Task: estimate the ML-DFT (r2SCAN) result for Na3NiO6Pd2 [C2/m, No. 12] (at 300 K).
Answer: κ-weighted median phonon speed 3.27 km/s

Q: What does ML-DFT (r2SCAN) give for Ag4Al3GaTe8 [I-42d, No. 122] (at 300 K)?
A: The κ-weighted median phonon speed is 1.47 km/s.